Rough figures, taken from calculations and perturbed at random

approximate HSE06 predicts that interstitial F in bixbyite In2O3 (Ia-3) (remark: F_i can rearrange into a lower defect) has a transition level below conduction band (0/-1) of 1.08 eV.
approximate HSE06 predicts that the S_O-W_Hf complex in monoclinic HfO2 (remark: some electrons of S_O–W_Hf(-3) may be the host's own; some electrons of S_O–W_Hf(-4) may be the host's own; a level of S_O–W_Hf may be missing) has a E_C − ε(-3/-4) of 0.74 eV.
approximate HSE06 gives a Mg_Al substitution next to Si in place of one Al atom in α-Al2O3 a depth of the 0/-2 level below the CBM of 0.35 eV.
approximate HSE06 predicts that the Mg-on-C substitution and one Ge atom in place of a host C atom side by side in diamond has a depth of the -1/-2 level below the CBM of 0.35 eV.
approximate HSE06 gives a vacancy on the Si sublattice with N occupying one C site as its nearest neighbour in 3C-SiC a depth of the +1/0 level below the CBM of 1.99 eV.
approximate HSE06 predicts that the nearest-neighbour pair of Ti substituting for Si and the N monovacancy in β-Si3N4 (P63/m) has a CBM-referenced depth of ε(+1/0) of 4.31 eV.
approximate HSE06 gives Li at a site normally held by Ga as a nearest neighbour of Fe occupying one Ga site in β-Ga2O3 an energy of the +1/0 transition below the conduction band bottom of 3.31 eV.